ML estimates for possibly hypothetical materials

amorphous Si41Al36Cu23 oxynitride with 7% N | ML-DFT-r2SCAN (remark: a learned potential made the glass) | static dielectric constant ε_0: 7.1